# Approximate values from a learned model for materials that may not exist (not first-principles results)

1. interface between YPb₂ and SiGe(110): ML-r²SCAN with HSE06 band edges (remark: this method failed a lab check) barrier height ΦBp 0.38 eV
2. CdC₄N₂S₄O₈F₁₂ (space group P2₁/c): ML-r²SCAN+rVV10 F_vib including zero-point energy at 298 K 67 meV/atom